# Neural-network predictions for real and hypothetical materials

With ML-r2SCAN+rVV10, we obtain for Cs3Lu3SiTe9 in #165 (at 300 K) a 50% quantile of the κL-weighted phonon frequency distribution of 20.8 1/cm. Calculations on Ag3Mo2O8 in #12 with ML-HSE yield a saturation magnetisation μ_0M_s of 0.047 T. With ML-r²SCAN, we obtain for Mg3Te3Ru4O21 in #149 an effective mass of electrons in the (001) plane of 6.2 m0. With ML-r2SCAN shifted to the HSE06 gap, we obtain for Y2Zr8O19 in #115 a refractive index along the c axis at 589 nm of 2.15. With ML-r²SCAN, we obtain for Cr2Fe3Ge in R-3m a vl of 5.80 km s⁻¹. Calculations on amorphous Zn70Sb13Nb9In8 oxide with ML-r2SCAN+rVV10 (remark: a learned potential made the glass) yield an average bond length d_avg of 2.009 angstrom. With ML-r2SCAN+rVV10, we obtain for LiNO3·3H2O in #63 (at 300 K) a 90% quantile of the κL-weighted phonon frequency distribution of 182 1/cm. With ML-r²SCAN, we obtain for CaAuMo in #62 an ε2 at 633 nm of 22.1. Calculations on CrPS4 in P-42c with ML-r2SCAN and r2SCAN+rVV10 yield a lattice contribution to the static dielectric constant of 1.37. With ML-r2SCAN with HSE06 band edges, we obtain for a film of NbPt2 on diamond(110) (remark: this method failed a lab check) a hole injection barrier of 1.04 eV. Calculations on SmMn7Co7 in #187 with ML-OFR2 (remark: 4f moments left out) yield an energy of the lowest non-ferromagnetic order relative to the ferromagnetic state of -41 meV per magnetic atom. With ML-r²SCAN, we obtain for Zr7Rh2Te2 in #44 a root mean square (RMS) electron velocity on the Fermi surface of 2.77 ×10⁵ m/s. Calculations on a KBi2CuSb4(010) slab in #36 with ML-r²SCAN yield a tensile surface stress τ averaged over in-plane directions of 0.12 N/m. With ML-r2SCAN+rVV10 shifted to the HSE06 gap, we obtain for Cs6Na3GaSb4 in #194 a refractive index n (λ = 589 nm) of 3.42. With ML-r2SCAN+U and HSE06, we obtain for Cs2LiFeF6 in #225 an optical polarizability of 11.7 Å³ per formula unit. With ML-r2SCAN with spin–orbit coupling, we obtain for K2TiGe2Te7PbAu2 in #21 a conduction band spin-splitting energy of 26.9 meV.